Estimates for ideal, clean interfaces

| Compound | Functional | Remark | Work of separation [J/m²] |
|---|---|---|---|
| Pm-3m BaNbO3(100) on P63/mmc Zr2InN(0001) | ML-r²SCAN+rVV10 | - | 2.83 |
| Pm-3m HoMg(100) on P63/mmc MoS2(0001) | ML-r²SCAN+rVV10 | this method failed a lab check: work of separation | 1.82 |
| tetragonal PaAs$_2$ (001) on cubic LaPd$_3$ (100) | ML-r²SCAN+rVV10 | - | 3.18 |
| hexagonal PbI$_2$ (0001) [4H polytype] on 4H SiC (0001)B | ML-r²SCAN+rVV10 | - | 0.63 |
| Cu(001) on MgGa2O4(001) (spinel structure) | ML-r²SCAN+rVV10 | this method failed a lab check: a work of adhesion's change between two substrates | 0.95 |
| Pm-3m TiIr3(100) on P4/nmm SnO(001) | ML-r²SCAN+rVV10 | this method failed a lab check: work of separation | 2.61 |
| cubic BeS (110) on orthorhombic GeS (001) | ML-r²SCAN+rVV10 | - | 0.28 |
| α-V$_3$S (100) on orthorhombic GeSe (100) | ML-r²SCAN+rVV10 | this method failed a lab check: work of separation | 1.89 |
| P42/mnm RuO2(100) on I4/mcm Nb5Si3(110) | ML-r²SCAN+rVV10 | - | 4.73 |
| orthorhombic MoP$_2$ (010) on orthorhombic BaH$_2$ (001) | ML-r²SCAN+rVV10 | this method failed a lab check: work of separation | 0.65 |
| orthorhombic PdSi (011) on C15 HfMo$_2$ (110) | ML-r²SCAN+rVV10 | - | 4.07 |
| orthorhombic PtSi (100) on tetragonal BaTe$_2$ (100) | ML-r²SCAN+rVV10 | this method failed a lab check: work of separation | 1.1 |
| hexagonal MnSb (10$\bar{1}$0) on cubic PtSn$_2$ (111) | ML-r²SCAN+rVV10 | - | 1.11 |
| Fm-3m BaS(100) on P42/mcm AgTaF6(001) | ML-r²SCAN+rVV10 | - | 0.9 |
| film of Li (110) on wolframite-structured InTaO$_4$ ($\bar{1}$11) | ML-r²SCAN+rVV10 | this method failed a lab check: a work of adhesion's change between two substrates | 2.51 |
| cubic Ir (110) on tetragonal Hf$_3$Te$_2$ (001) | ML-r²SCAN+rVV10 | - | 1.65 |
| P63/mmc V2AlC(0001) on Pm-3m HfIr3(111) | ML-r²SCAN+rVV10 | - | 6.75 |
| film of Ni (111) on Mn5Si3-structured Ti$_5$Si$_3$ (10$\bar{1}$0) | ML-r²SCAN+rVV10 | this method has passed no lab check, and failed one on pairs that react | 4.64 |
| chalcopyrite MgGeP$_2$ (001) on rhombohedral Ba$_2$BiSbO$_6$ (11$\bar{2}$0) | ML-r²SCAN+rVV10 | - | 1.12 |
| B2 HoMg (100) on tetragonal LaOBr (001) | ML-r²SCAN+rVV10 | this method failed a lab check: work of separation | 0.61 |
| hexagonal Hf$_3$Al$_3$C$_5$ (0001) on cubic GeTe (110) | ML-r²SCAN+rVV10 | this method failed a lab check: work of separation | 1.9 |
| cubic Pd$_{13}$Te$_3$ (111) on cubic LuRh$_2$ (111) | ML-r²SCAN+rVV10 | - | 4.02 |
| B2 PrMg (111) on oP$_{10}$-CrB$_4$ (001) | ML-r²SCAN+rVV10 | - | 3.13 |
| δ-Ni$_2$Si (100) on orthorhombic Bi$_2$O$_2$S (021) | ML-r²SCAN+rVV10 | this method failed a lab check: work of separation | 1.49 |